monolayer ZrSe2 on Rh(111) by ML-r2SCAN+rVV10 => unrelaxed work of separation 1.57 J/m²